Rough figures, taken from calculations and perturbed at random.

Result for the vacancy-zinc pair (v_Al–Zn_Al) in corundum (alumina) (remark: Zn_Al–v_Al(0) can rearrange into a lower defect; Zn_Al–v_Al can rearrange into a lower defect; v_Al can rearrange into a lower defect), approximate HSE06 hybrid DFT level, complex binding energy for neutral defects (positive means attraction): about 0.4 eV.
Here the change in the band offsets of Al0.25Ga0.75As relative to GaAs for the Al0.25Ga0.75As/GaAs(001) heterojunction with an interfacial P_As defect (1.56 x 10^14 cm^-2) is given by approximate HSE06 hybrid DFT as about 0.0 eV.
Turning to the germanium-germanium pair (Ge_Si–Ge_Si) in low quartz (silica) (remark: Ge_Si–Ge_Si(-2) has rearranged away from the named sites; some electrons of Ge_Si–Ge_Si(-2) may be the host's own; the host may rearrange around Ge_Si–Ge_Si(-2)), the approximate PBE0 (0/-2) charge transition level above the VBM amounts to 6.6 eV.
In the approximate r2SCAN meta-GGA description of diffusion of the Hf_Al-v_Al complex in monoclinic Al2O3 (alumina) (C2/m, no. 12, θ-phase, q=-2), the migration barrier along [0 1 0] is about 1.78 eV.
Next is interstitial chlorine (Cl_i) diffusion in tetragonal InGaAs2 (P-4m2, no. 115, ordered zinc-blende, q=+1), where approximate HSE06 hybrid DFT puts the energy barrier for migration within the (0 0 1) plane at 1.70 eV.
With exchange and correlation described by approximate r2SCAN meta-GGA, the energy of the lowest-lying structure found with net charge -2 and pair distance 4.57 Å, referenced to the closest pair for the nitrogen-nitrogen pair (N_O–N_O) in C-type yttrium oxide is about -0.02 eV.
Method: approximate r2SCAN meta-GGA; property: energy of the lowest-lying structure found with net charge 0 and pair distance 5.68 Å, referenced to the closest pair; structure: a vacancy of Ge next to a vacancy of Ge in diamond-cubic Ge (Fd-3m) (remark: v_Ge–v_Ge(0) may not be converged); value: 1.67 eV.
When the In2Si2O7(110)/TmOI(001) heterojunction (remark: 4f levels left out) is treated with approximate r2SCAN+rVV10 with HSE06 band edges, the valence band offset E_v(film) − E_v(substrate) is about -2.5 eV.
In the case of N migration by the vacancy mechanism in HfO2 (Pca21, polar orthorhombic, on O's site, paired with a vacancy of O, charge +1), the energy of the highest saddle point for an impurity jump from approximate HSE06 hybrid DFT is about 0.8 eV.
According to approximate HSE06 with spin–orbit coupling, the valence band offset E_v(first layer) − E_v(second layer) for an InxAl1−xSb (x = 0.25)/ZnxMg1−xTe (x = 0.5) heterostructure on a (110) Zn0.5Mg0.5Te substrate equals about 0.92 eV.
Based on approximate r2SCAN+rVV10 with HSE06 band edges, the conduction band offset E_c(film) − E_c(substrate) for the Ge2Sb2Te5(0001)/GdVO4(100) heterojunction (remark: 4f levels left out) is estimated at about 0.06 eV.
As for MoB(001) deposited on GaP(110) (remark: this method failed a lab check: a barrier's change between two metals on one substrate), the barrier height Φ_Bn with approximate r2SCAN+rVV10 with HSE06 band edges comes out at about 0.94 eV.
We consider interstitial boron (B_i) diffusion in orthorhombic Si2N2O (disilicon dinitride oxide) (Cmc21, no. 36, orthorhombic, q=-1), for which the approximate r2SCAN meta-GGA energy barrier for migration within the (0 0 1) plane is 3.4 eV.
Note on an InAs1−xPx (x = 0.9375)/InxAl1−xAs (x = 0.75) heterostructure on a (001) GaSb substrate: valence band offset E_v(first layer) − E_v(second layer) with approximate HSE06 with spin–orbit coupling is about -0.1 eV.
Density functional theory with approximate r2SCAN (VASP, unrelaxed, cutoff ev: 450, datasets: semicore, k points: 2) puts the segregation energy E_seg from the bulk for the Se-on-Si substitution with 6 Ti and 1 Si neighbours in the film of the a-Ti0.50Si0.50-on-Si contact (site 13, sample 8) at -2.40 eV.
Going by approximate r2SCAN meta-GGA, the E(impurity at interface) − E(impurity in bulk Si) for arsenic occupying the silicon site at the interface of GaP grown on (001)-oriented silicon (1.69 x 10^14 cm^-2) should be -0.03 eV.
The entry for wide model 2 of the a-Ti0.50(Si,Ge)0.50/Si0.5Ge0.5 interface with Sn_Ge in plane 5 (site 8, first shell of 1 Ge and 3 Si) records the approximate r2SCAN (VASP, relaxed) electron barrier height shift as -0.02 eV.
